| compound | symmetry | system | theory | formation energy [eV] |
|---|---|---|---|---|
| WMnLa$_{3}$O$_{6}$S$_{3}$ | P6$_{3}$/m | neutral $\mathrm{V_{O}}$ defect, under oxygen-rich conditions | ML-r²SCAN | 4.5 |
| Pa$_{2}$Sr$_{2}$O$_{7}$ | P2$_{1}$ | neutral $\mathrm{V_{O}}$ defect, under oxygen-rich conditions | ML-r²SCAN+rVV10 | 6.0 |
| Zn$_{6}$PdIrBa$_{2}$ | Fm-3m | neutral $\mathrm{V_{Zn}}$ defect, under zinc-rich conditions | ML-r²SCAN | 1.3 |
| AgLi$_{5}$S$_{3}$ | C2/c | neutral $\mathrm{V_{S}}$ defect, under sulfur-rich conditions | ML-r²SCAN+rVV10 | 3.5 |
| Sr$_{6}$MgHfB$_{6}$O$_{18}$ | P-6m2 | neutral $\mathrm{V_{O}}$ defect, under oxygen-rich conditions | ML-r²SCAN | 6.3 |
| ScLuTe$_{2}$Se$_{2}$ | P2$_{1}$/c | neutral $\mathrm{V_{Se}}$ defect, under selenium-rich conditions | ML-r²SCAN+rVV10 | 2.1 |
| Pd$_{5}$La | P6/mmm | neutral $\mathrm{V_{La}}$ defect, under lanthanum-rich conditions | ML-r²SCAN | 6.0 |
| CuNi$_{6}$Co | Fm-3m | neutral $\mathrm{V_{Co}}$ defect, under cobalt-rich conditions | ML-r²SCAN | 1.6 |